Predictions of a model fitted to DFT for materials that may not exist.

At the ML-r2SCAN0 level, tetragonal ZrZn$_2$O$_4$ in No. 91 shows a static dielectric constant ε$_0$ of 15.7.
According to ML-r2SCAN with HSE06 band edges, interstitial Li in NdMoO4Br in P-1 (remark: further charges may be stable; 4f levels left out) has a (+1/0) thermodynamic transition level above the valence band edge of 2.30 eV.
At the ML-r2SCAN meta-GGA level, Ti3Ga15Tc2Ge4 in P212121 shows a shear modulus G of 77 GPa.
According to ML-r2SCAN meta-GGA, rhombohedral MoNdN$_3$ in No. 161 has a heat of formation of -1.05 eV/atom.
According to ML-r2SCAN meta-GGA, a dilute Ge solute in In in I4/mmm has a heat of solution with respect to the pure elemental solute of 0.75 eV.
At the ML-RPBE level, the tetragonal Tl$_2$ZnO$_4$(110) surface in No. 82 shows an E$_{ads}$(H) from RPBE of -1.19 eV.
According to ML-r2SCAN and r2SCAN+rVV10, orthorhombic HgLiRbSe$_2$ in No. 59 has a static dielectric constant ε$_0$ of 11.2.
According to an ML model of the study of adsorption in HSE06 (starting from r2SCAN+rVV10's structures), the tetragonal Zn$_2$V$_3$(001) surface in No. 139 has a DFT-HSE06 adsorption energy of atomic oxygen of -0.05 eV.
According to ML-r2SCAN+rVV10 with HSE06 band edges, the Pd(110)/monolayer GaSe junction (remark: this method failed a lab check) has a Φ$_{Bn}$ of 1.19 eV.
At the ML-r2SCAN meta-GGA level, tetragonal NbK$_3$O$_4$ in No. 115 shows an electronic dielectric permittivity ε$_{el}$ (r2SCAN meta-GGA) of 2.51.
According to ML-DD-RSH-CAM, carbon replacing arsenic in beta-LiAsSe$_2$ (remark: further charges may be stable) has a (0/−1) thermodynamic transition level above the valence band edge of 0.69 eV.
At the ML-r2SCAN+rVV10 level, the NbC(100)/monolayer MoSe$_2$ junction shows an unrelaxed work of separation W$_{sep}$ of 0.67 J/m².
According to an ML model of a dielectric-dependent hybrid + spin-orbit coupling, the interface of β-(In$_x$Ga$_{1-x}$)$_2$O$_3$ (x = 0.25) with β-Ga$_2$O$_3$ grown on β-Al$_{1.25}$In$_{0.5}$Ga$_{0.25}$O$_3$(010) (remark: this method failed a lab check) has a valence band offset (β-In$_{0.5}$Ga$_{1.5}$O$_3$ relative to β-Ga$_2$O$_3$) of 0.03 eV.
At the ML-r2SCAN+rVV10 level, glassy Ga$_{0.06}$Te$_{0.4}$S$_{0.54}$ (remark: a learned potential made the glass) shows a material density of 4.08 g/cm3.
According to ML-r2SCAN meta-GGA, hexagonal Hf$_4$C$_2$BiAs in No. 187 has a shear modulus G of 84 GPa.
At the ML-r2SCAN meta-GGA level, rhombohedral K$_{12}$Ti$_6$As$_3$Rh$_2$O$_{12}$F$_{33}$ in No. 161 shows a m$_h$ of 45 m_0.
According to ML-r2SCAN+rVV10, the Cu(100)/monolayer ZrSe$_2$ junction has an unrelaxed work of separation W$_{sep}$ of 1.08 J/m².
At the ML-r2SCAN meta-GGA level, cobalt replacing gallium in rhombohedral gallium oxide in No. 167 (remark: further charges may be stable) shows a (0/−1) thermodynamic transition level above the valence band edge of 3.10 eV.
At the ML-r2SCAN+rVV10 level, amorphous P25Si31S25Se19 (remark: a learned potential made the glass) shows a Young's modulus of elasticity of 21.6 GPa.
At the ML-r2SCAN+rVV10 level, the RhTe$_2$/monolayer PbI$_2$ junction shows an unrelaxed work of separation W$_{sep}$ of 0.21 J/m².
According to ML-r2SCAN+rVV10, a monoclinic ScTaO$_4$(110)/cubic Ca$_3$PN(100) junction, coincidence cell 3 (remark: this method failed a lab check) has an interface separation energy of 1.65 J/m².
According to ML-HSE06 hybrid DFT, strontium replacing silver in trigonal AlInAg$_2$O$_4$ in No. 164 (remark: further charges may be stable) has a (+1/0) thermodynamic transition level above the valence band edge of 2.01 eV.
According to ML-r2SCAN meta-GGA, a neutral vacancy on the oxygen sublattice in orthorhombic MnV$_6$Dy$_2$Ba$_4$O$_{15}$ in No. 65 (oxygen-rich environment) has a ΔE$_f$ of 5.88 eV.
At the ML-r2SCAN+rVV10 level, the rhombohedral Sm$_3$BaSe$_4$(01-18) surface in No. 166 shows a WF of 2.34 eV.